InP–In0.25Al0.0625Ga0.6875As heterointerface grown on In0.125Ga0.875As(001) / ML-HSE06+SOC (remark: this method failed a lab check) / electron barrier from the first layer into the second: -0.06 eV
AlAs1−xSbx (x = 0.125)–AlAs1−xSbx (x = 0.0625) heterointerface grown on Ge(110) / ML-HSE06+SOC (remark: this method failed a lab check) / electron barrier from the first layer into the second: 0.03 eV
In0.625Al0.25Ga0.125As/InSb on InP(001) / ML-HSE06+SOC (remark: this method failed a lab check) / electron barrier from the first layer into the second: 0.21 eV
ZnxCd1−xSe (x = 0.375)–In0.1875Ga0.8125As0.3125P0.6875 heterointerface grown on Al0.5Ga0.5Sb(001) / ML-HSE06+SOC (remark: this method failed a lab check) / electron barrier from the first layer into the second: 0.01 eV
In0.1875Al0.8125As0.6875P0.3125–MgS1−xTex (x = 0.5625) heterointerface grown on GaSb(001) / ML-HSE06+SOC (remark: this method failed a lab check) / electron barrier from the first layer into the second: 0.71 eV
Ge–Si1−xGex (x = 0.28125) heterointerface grown on Si0.375Ge0.625(001) / ML-HSE06+SOC (remark: this method failed a lab check) / electron barrier from the first layer into the second: -0.49 eV
Hg0.4375Mg0.5625S0.375Se0.625/Hg0.0625Zn0.375Mg0.5625S0.875Te0.125 on MgSe0.875Te0.125(001) / ML-HSE06+SOC (remark: this method failed a lab check) / electron barrier from the first layer into the second: 0.79 eV
InxGa1−xAs (x = 0.1875)–In0.5625Ga0.4375As0.625Sb0.375 heterointerface grown on InP(001) / ML-HSE06+SOC (remark: this method failed a lab check) / electron barrier from the first layer into the second: 0.07 eV
ZnxCd1−xSe (x = 0.1875)–InxGa1−xAs (x = 0.875) heterointerface grown on InP(001) / ML-HSE06+SOC (remark: this method failed a lab check) / electron barrier from the first layer into the second: -0.23 eV
In0.125Al0.3125Ga0.5625N/Mg0.1875Zn0.8125O on Cd0.1875Zn0.8125O(10−10) / ML-HSE06+SOC (remark: this method failed a lab check) / electron barrier from the first layer into the second: -0.06 eV
Hg0.4375Cd0.5625Se0.8125Te0.1875–Al0.5Ga0.5As0.125Sb0.875 heterointerface grown on InP(001) / ML-HSE06+SOC (remark: this method failed a lab check) / electron barrier from the first layer into the second: 1.32 eV
In0.0625Al0.125Ga0.8125As0.75P0.25–GaAs heterointerface grown on GaAs(001) / ML-HSE06+SOC (remark: this method failed a lab check) / electron barrier from the first layer into the second: -0.15 eV